Output of a DFT surrogate (not first-principles results)

* tetragonal NaMg2GaS4 (space group I-42m, #121), (001) facet: ML-r2SCAN meta-GGA isotropic part of the surface stress tensor (positive for tension) -0.6 N/m
* cubic K2O (space group Fm-3m, #225): ML-r2SCAN meta-GGA C11 62 GPa
* orthorhombic Ru63Zn (space group Fmm2, #42): ML-r2SCAN meta-GGA E_form (SOC) 0.0 eV/atom
* orthorhombic Ba7In3SeO3 (space group Cmmm, #65): ML-r2SCAN meta-GGA Poisson ratio 0.28